ML-HSE06 gives the BiNb$_5$KCsO$_{15}$(100) surface (space group No. 26) (from the bulk band edges) an ionization potential of 5.8 eV.
ML-r2SCAN gives hafnium oxide with a crystalline AlTa metal gate (remark: a learned potential made the glass) a unrelaxed work of separation of 2.8 J/m².
ML-r²SCAN+rVV10 predicts that UCa$_2$Tl$_2$Se$_6$ (space group No. 12) has an energy of formation of -1.4 eV per atom.
ML-r2SCAN predicts that silica with a Re$_3$Zr metal gate (remark: a learned potential made the glass) has a unrelaxed work of separation of 2.2 J/m².
ML-r²SCAN with HSE06's shift predicts that amorphous Al81Ta19 oxide (remark: a learned potential made the glass; this method failed a lab check) has an estimated Tauc gap of 5.1 eV.
ML-r2SCAN gives Mg$_{11}$Sr$_8$Te$_7$O$_{12}$ (space group No. 112) an energy of formation of -2.4 eV per atom.
ML-RPBE gives the Mn$_3$NbB$_2$(10$\bar{1}$2) surface (space group No. 191) an adsorption energy of H by RPBE of -0.8 eV.
ML-r²SCAN+rVV10 gives glassy La$_{17.7}$Zr$_{15.8}$Ga$_{3.3}$O$_{63.2}$ (remark: a learned potential made the glass) a Young's modulus of 101 GPa.
ML-r2SCAN predicts that amorphous Co69Al14Ti17 (remark: a learned potential made the glass) has a density of 7.2 g/cm³.
ML-r²SCAN+rVV10 gives bilayer CrSbS$_4$ (remark: this method failed a lab check) a work of separation of 0.27 J/m².
ML-r2SCAN gives largely disordered Hf3W on amorphous Al2O3 with 7 O/nm² between them (remark: a learned potential made the glass; this method failed a lab check) an effective work function of 3.4 eV.
ML-r²SCAN with HSE06's shift predicts that glassy Hf$_{23.4}$Pb$_{14.9}$O$_{61.7}$ (remark: a learned potential made the glass; this method failed a lab check) has an estimated Tauc gap of 3.4 eV.
ML-r²SCAN+U+rVV10 gives FeSn$_2$B$_2$O$_6$ (space group No. 12) (remark: without LO-TO splitting) a top optical phonon of 1302 cm⁻¹.
ML-r²SCAN+rVV10 with HSE06 band edges predicts that hexagonal cadmium sulfide (11$\bar{2}$0) on a tetragonal InGaAs$_2$(112) [zincblende (110)] substrate has a valence offset (film less substrate) of -1.5 eV.
ML-r²SCAN+rVV10 predicts that C$_{14}$H$_{14}$Cl$_2$HgN$_2$O (space group No. 2) has a mean electron mass of 5 electron masses.
ML-r2SCAN predicts that Cs$_2$PtN$_5$O$_{15}$ (space group No. 154) has an electronic permittivity of 2.7.
ML-r2SCAN predicts that ordered RuTeSe$_{0.5}$S$_{0.5}$ (space group No. 4) has a mean electron mass of 0.4 electron masses.
ML-r2SCAN predicts that zirconia with a crystalline MoZrN$_2$ metal gate (remark: a learned potential made the glass; this method failed a lab check) has an effective work function of 3.6 eV.
ML-r²SCAN+rVV10 gives amorphous Sn56Nb25Ta19 oxide (remark: a learned potential made the glass) a Young's modulus of 106 GPa.
an ML model of a learned potential gives glassy Si–Al–Ti–O–N (29.5 at.% Si, 6.3 at.% Al, 1.1 at.% Ti, 48 at.% O and 15.1 at.% N) a density of 2.5 g/cm³.
ML-r²SCAN on a learned potential's paths predicts that oxygen diffusion via vacancies in cubic Lu$_2$O$_3$ (ion charge: -2, path: the easiest) has a migration barrier of 1.1 eV.
ML-r2SCAN predicts that Hf2ZrZnN (space group P4/mmm) has an energy of formation of -0.9 eV per atom.
an ML model of the study of a defect (r²SCAN, against HSE06's band edges) predicts that hydrogen in an interstitial position in eulytite (Bi$_4$Si$_3$O$_{12}$) (remark: further charges may be stable) has a defect's formation energy in mid-gap, under the growth that favours it of 1.1 eV.
ML-r2SCAN gives MnMoP$_2$ (space group No. 194) (remark: without LO-TO splitting) a top optical phonon of 421 cm⁻¹.
ML-r2SCAN predicts that zirconia with a crystalline LaLu metal gate (remark: a learned potential made the glass) has a unrelaxed work of separation of 4.7 J/m².
ML-r2SCAN gives hafnium oxide with a crystalline YZrN$_2$ metal gate, interfacial oxygen 7 nm⁻² (remark: a learned potential made the glass) a unrelaxed work of separation of 3.4 J/m².
ML-r²SCAN+rVV10 gives scandium(0001) deposited on potassium tantalate (110) (cubic perovskite structure) (remark: this method failed a lab check) a work of separation of 2.5 J/m².
ML-r2SCAN predicts that Sc$_2$Sr$_3$N$_4$ (space group No. 15) has an energy of formation of -1.3 eV per atom.
ML-r²SCAN+rVV10 with HSE06 band edges predicts that a cubic TiW(100) [bcc (100)] contact to titanium dioxide (101) [I4$_1$/amd] (remark: this method failed a lab check) has an electron barrier of 0.2 eV.
ML-r2SCAN predicts that Al alloyed with Mn (T = 450 K) has a free energy of segregation to grain boundaries of -0.1 eV.
ML-HSE06 gives La$_3$SiSb (space group No. 65) an estimated band gap of 0.0 eV.
ML-r²SCAN+rVV10 with HSE06 band edges predicts that scandium trialuminide (111) deposited on yttrium tantalate (010) (M′-fergusonite structure) has an electron barrier of 0.8 eV.